Surrogate-model predictions

bixbyite Y2O3, Mg_Y–Al_Y center; ML-estimated HSE06; pair binding energy (positive means attraction) for Al_Y′ + Mg_Y′ → (Al_Y-Mg_Y)′′ -0.03 eV
α-quartz GeO2, C_i–W_Ge center; estimated HSE06; pair binding energy (positive means attraction) for neutral defects 1.82 eV
4H-SiC in P6_3mc, hexagonal, F_C–Au_C center; ML-estimated HSE06; pair binding energy (positive means attraction) for Au_C′′ + F_C^× → (Au_C-F_C)′′ 2.58 eV
indium phosphide InP, Mg_In–Cl_P center; estimated HSE06; pair binding energy (positive means attraction) for Cl_P^•• + Mg_In′ → (Cl_P-Mg_In)^• 1.02 eV